A fitted model's guesses for known or invented materials (not simulated directly).

[ML-r²SCAN] zirconium iridium germanide (Zr5Ir4Ge) (space group No. 123): imaginary part of the interband dielectric function at 0.75 eV = 51.0